Estimates for ideal, clean interfaces

Ga(010) on CaMoO4(112) (scheelite structure) by surrogate r²SCAN+rVV10 (remark: this method failed a lab check: a work of adhesion's change between two substrates) -> work of separation 0.62 J/m²
P3121 GeO2(10-10) grown on Pnma SrCO3(001) by surrogate r²SCAN+rVV10 -> work of separation 1.37 J/m²
P4/nmm PaAs2(001) grown on P6/mmm TaB2(10-11) by surrogate r²SCAN+rVV10 -> work of separation 1.57 J/m²
P-3m1 TiTe2(0001) grown on I-42d CuGaSe2(101) by surrogate r²SCAN+rVV10 (remark: this method failed a lab check: work of separation) -> work of separation 0.28 J/m²
P-3m1 MgI2(0001) grown on R-3m SrZrN2(10-14) by surrogate r²SCAN+rVV10 -> work of separation 0.33 J/m²
Pm-3m NbIr3(100) on F-43m BN(100) by surrogate r²SCAN+rVV10 (remark: this method failed a lab check: work of separation) -> work of separation 3.69 J/m²
Fm-3m LiI(111) grown on P63/mmc LaSeF(0001) by surrogate r²SCAN+rVV10 -> work of separation 1.07 J/m²
Im-3m Mo(111) grown on R-3m Y2C(0001) by surrogate r²SCAN+rVV10 -> work of separation 2.67 J/m²
film of Be(0001) on W2C(101) by surrogate r²SCAN+rVV10 (remark: this method has passed no lab check, and failed one on pairs that react) -> work of separation 3.6 J/m²
Pmc21 AlGaN2(100) [wurtzite (11-20)] grown on P-43m Cu3VS4(110) by surrogate r²SCAN+rVV10 -> work of separation 1.05 J/m²
P-62m Pd2Ge(10-10) grown on P-43m Cu3NbS4(100) by surrogate r²SCAN+rVV10 (remark: this method failed a lab check: work of separation) -> work of separation 1.31 J/m²
film of Pt3Sn(111) on OsO2(110) by surrogate r²SCAN+rVV10 (remark: this method has passed no lab check, and failed one on pairs that react) -> work of separation 2.11 J/m²